Estimated by a model fitted to DFT

surrogate HSE06 gives Ni at an interstitial site and S occupying one C site on neighbouring sites in 4H-SiC (space group P63mc) a fixed-charge binding energy for S_C(+2) + Ni_i(0) → S_C–Ni_i(+2) of 0.12 eV.

surrogate HSE06 gives Ag on Zn's site next to a vacancy of In in InGaZnO4 (space group P2/m) (an ordered alloy) a fixed-charge binding energy (q = -3) of -0.19 eV.

ML-estimated HSE06 gives one N atom in an interstitial position and C at a site normally held by O on neighbouring sites in alpha-quartz SiO2 (space group P3221) a fixed-charge binding energy (q = +3) of 2.01 eV.

ML-HSE06 gives a nearest-neighbor pair of a vacancy on the oxygen site and substitutional carbon on the zinc sublattice in wurtzite ZnO (space group P63mc) a binding energy with pair and constituents neutral of 0.91 eV.

ML-estimated HSE06 predicts that a nearest-neighbor pair of a Cu interstitial and a Te_Si substitution in silicon has a binding energy (positive if they attract) (between neutral defects) of 0.61 eV.

ML-estimated HSE06 predicts that a single As atom replacing O as a nearest neighbour of Sn at a site normally held by Hf in monoclinic HfO2 (space group P21/c) has a binding energy (positive if they attract) (Fermi level at the host's own trapped hole's level) of 0.06 eV.

ML-HSE06 gives the Ga_O-Zr_Al pair in α-Al2O3 a charge-neutral pair binding energy of 3.51 eV.

ML-predicted HSE06 gives the nearest-neighbour pair of substitutional P on the Ga site and an extra Cl atom between lattice sites in wurtzite GaN (space group P63mc) a binding energy, neutral complex from neutral partners of 1.81 eV.

ML-predicted HSE06 gives the nearest-neighbour pair of a single O interstitial and Ta at a site normally held by Zr in Hf0.5Zr0.5O2 in hafnia's polar orthorhombic form, with Hf and Zr in alternate (001) planes a fixed-charge binding energy (q = -3) of 0.21 eV.

ML-estimated HSE06 predicts that Br on O's site next to Ti on Ge's site in quartz-type GeO2 has a binding energy (positive if they attract) (Fermi level at the host's own trapped hole's level) of 0.19 eV.

ML-HSE06 predicts that the S_N-Ta_Al pair in wurtzite AlN (space group P63mc) has a charge-conserving binding energy for S_N(+1) + Ta_Al(0) → S_N–Ta_Al(+1) of 0.6 eV.

surrogate HSE06 predicts that a complex of a Mg atom occupying a C site and a Cl_i interstitial in diamond has a binding energy (positive if they attract) (Mg_C(0) + Cl_i(+1) → Mg_C–Cl_i(+1)) of 4 eV.

ML-predicted HSE06 predicts that the nearest-neighbour configuration of P substituting for Cd and Sn occupying one Cd site in zinc-blende CdTe has a neutral-state association energy of 0.19 eV.

ML-predicted HSE06 predicts that the Na interstitial immediately neighbouring the B_N substitutional defect in bulk hexagonal BN has a binding energy of the pair in charge state +1 of 0.32 eV.

ML-HSE06 predicts that Mo at a site normally held by Zr adjacent to the Si_Zr substitutional defect in m-ZrO2 has a binding energy (positive if they attract) (Mo_Zr(+2) + Si_Zr(+1) → Mo_Zr–Si_Zr(+3)) of 0.18 eV.

surrogate HSE06 gives a nearest-neighbor pair of strontium in place of one gallium atom and carbon replacing an oxygen atom in β-Ga2O3 a defect-pair binding energy for C_O(0) + Sr_Ga(-1) → C_O–Sr_Ga(-1) of -0.59 eV.